Ag3 Ba1 Np1 S9 Sc3 in #5 / ML-GW (G0W0 from r2SCAN) / estimated band gap with spin-orbit coupling: 1.69 eV
N3VPd2 in P4/mmm / ML-r²SCAN / resistivity times mean free path along worst axis: 39.3 ×10⁻¹⁶ Ω m²
ZnCdSe2 in P-4m2, interstitial Cu / ML-r2SCAN+rVV10 with HSE06 band edges (remark: further charges may be stable) / transition level below conduction band (+1/0): 0.00 eV
P2 S7 Zr1 in #70 / ML-r2SCAN+rVV10 / widest phonon gap: 74 cm-1